Every entry in this file is a machine-learned estimate of what the listed functional would return, not a calculated or measured result. Some random noise has been added.

If surrogate hybrid DFT (HSE06) is used for a substitutional Pt dopant next to a F interstitial defect in diamond cubic Si, the resulting pairing energy (positive = bound) for neutral pair from neutral constituents is about 0.9 eV.
The surrogate hybrid DFT (HSE06) value of the full dissociation energy (cost of separating the cluster into a vacancy and individual dopants, all neutral) for a cluster of one B and two Te substituted next to a vacancy in diamond cubic Si is 6.60 eV.
The surrogate hybrid DFT (HSE06) value of the interstitial trapping energy (energy before capture minus energy after, neutral charge states throughout) for Si-I containing interstitial Cl attached to the BV complex is 4.52 eV.
Property: binding energy (> 0 is attractive) for neutral defects; system: a substitutional arsenic impurity at the silicon site neighboring a substitutional hafnium impurity at the germanium site in zinc-blende SiGe (an ordered alloy); surrogate hybrid DFT (HSE06) value: 1.2 eV.
The surrogate hybrid DFT (HSE06) functional places the total association energy (energy released when the vacancy and all dopants come together, all species neutral) for a cluster of one Be and three Se substituted next to a vacancy in diamond cubic silicon at about 10.1 eV.
Surrogate hybrid DFT (HSE06) overall cluster binding energy (all species neutral, positive when more stable than the fully separated parts) for a vacant site bordered by two Sn in substitutional positions in Si-I: 1.9 eV.
The surrogate hybrid DFT (HSE06) data give the total binding energy (energy released on assembling the neutral cluster from isolated neutral defects) for a vacant site bordered by one Al and one In in substitutional positions in diamond-cubic Ge (Fd-3m, cubic) as 1.8 eV.
The surrogate hybrid DFT (HSE06) binding energy (positive if they attract) (between neutral defects) for the Mo_i-N_i complex in diamond-cubic germanium (Fd-3m) is about 2.10 eV.
Question: For a single Bi3V defect in Si (silicon) after capturing an extra Zr atom between lattice sites, what is the neutral-interstitial binding energy in surrogate hybrid DFT (HSE06)? Answer: 1.41 eV.
We report the surrogate hybrid DFT (HSE06) interstitial trapping energy (energy before capture minus energy after, neutral charge states throughout) for the Mo interstitial held at the vacancy-dopant cluster C3V in diamond cubic Si (Fd-3m) as about 3.1 eV.
We consider the defect in diamond-cubic Ge (Fd-3m) made by adding an extra Au atom between lattice sites to a vacancy whose nearest neighbours include four Sn, for which the surrogate hybrid DFT (HSE06) interstitial detachment energy (cost of moving the added interstitial far from the cluster, all species neutral) is 2.3 eV.
For interstitial H bound to a vacancy decorated with one Sb on adjacent substitutional sites in diamond-cubic germanium (#227), we find the surrogate hybrid DFT (HSE06) trap binding energy (last interstitial only, all species neutral, positive if trapped) to be about 2.4 eV.
According to surrogate hybrid DFT (HSE06), the pairing energy for neutral pair from neutral constituents (isolated defects minus complex) for the Pd(Si)–Pd(Si) complex in zinc blende SiGe (ordered alloy) equals about 0.68 eV.
Applied to the Cr_Ge-V_Ge associate in Ge, surrogate hybrid DFT (HSE06) gives the binding energy of the complex (neutral pair from neutral constituents, > 0 is attractive) as 1.6 eV.
Going by surrogate hybrid DFT (HSE06), the pairing energy (neutral pair from neutral constituents, energy cost of separating the pair) for the Ni_Si–Li_Si pair in Si should be 1.1 eV.
The surrogate hybrid DFT (HSE06) functional places the interstitial trapping energy (energy before capture minus energy after, neutral charge states throughout) for interstitial Cl held at the dopant-decorated vacancy C3V in diamond cubic Si (Fd-3m) at about 4.7 eV.
Question: For a defect pair of a substitutional cobalt atom and interstitial hafnium in α-germanium, what is the binding energy (neutral defects, positive if bound) in surrogate hybrid DFT (HSE06)? Answer: 2.3 eV.
